Estimates from a network trained on simulations for real and hypothetical materials:

With ML-r²SCAN, we obtain for Cu5Li2 (C2/m) a SOC-corrected cohesive energy of 3.32 eV atom⁻¹. With ML-r²SCAN, we obtain for monoclinic BaSr$_2$In (P2/m, #10) a SOC-corrected cohesive energy of 2.26 eV atom⁻¹. Calculations on rhombohedral Sc$_6$TaSnPd$_2$Pt (R3m, #160) with ML-r²SCAN yield a SOC-corrected cohesive energy of 5.06 eV atom⁻¹. Calculations on tetragonal Ba$_7$Ir$_2$Au$_2$In (I4/mmm, #139) with ML-r²SCAN yield a SOC-corrected cohesive energy of 3.43 eV atom⁻¹. Calculations on orthorhombic LaAlY$_2$ (Cmcm, #63) with ML-r²SCAN yield a SOC-corrected cohesive energy of 4.15 eV atom⁻¹. Calculations on tetragonal Co$_2$AuAg (P4/mmm, #123) with ML-r²SCAN yield a SOC-corrected cohesive energy of 3.78 eV atom⁻¹. Calculations on cubic AcNiPt (Fd$\bar{3}$m, #227) with ML-r²SCAN yield a SOC-corrected cohesive energy of 4.98 eV atom⁻¹. Calculations on tetragonal ZnAu$_3$Se$_8$ (I$\bar{4}$2m, #121) with ML-r2SCAN+rVV10 yield a SOC-corrected cohesive energy of 2.89 eV atom⁻¹. Calculations on orthorhombic Ba$_2$TaN$_3$ (Cmc2$_1$, #36) with ML-r²SCAN yield a SOC-corrected cohesive energy of 5.58 eV atom⁻¹. With ML-r²SCAN, we obtain for tetragonal ScNiPt$_5$ (P4/mmm, #123) a SOC-corrected cohesive energy of 5.51 eV atom⁻¹. Calculations on monoclinic AgSnBr$_3$ (C2/m, #12) with ML-r2SCAN+rVV10 yield a SOC-corrected cohesive energy of 2.70 eV atom⁻¹. Calculations on monoclinic Hf$_3$Ni$_4$ (C2/m, #12) with ML-r²SCAN yield a SOC-corrected cohesive energy of 5.63 eV atom⁻¹. With ML-r²SCAN, we obtain for monoclinic SrPb$_2$O$_2$Cl$_2$ (C2/m, #12) a SOC-corrected cohesive energy of 3.80 eV atom⁻¹. With ML-r²SCAN, we obtain for orthorhombic YPt$_2$Bi$_2$ (Cmcm, #63) a SOC-corrected cohesive energy of 4.19 eV atom⁻¹. With ML-r²SCAN, we obtain for Ir5Zn (Cmmm) a SOC-corrected cohesive energy of 5.61 eV atom⁻¹. Calculations on tetragonal Y$_5$ScAl$_4$ (P4/mmm, #123) with ML-r²SCAN yield a SOC-corrected cohesive energy of 4.21 eV atom⁻¹.